Estimates, from a fitted model

ML-estimated band gap [eV]
Pb0.91Sr0.09S is 0.8
Cd0.53Zn0.47O is 2.8
Ag0.8K0.2HgPSe3 is 1.9
K2MnSb2Se6 is 1.3
NaRb(HfS4)2 is 2.3
CuBiTeBr2 is 0.9
Sm3SiS6Br0.03Cl0.97 is 2.8
Na2Al2Bi0.2B1.8O7 [P-31c] is 4.4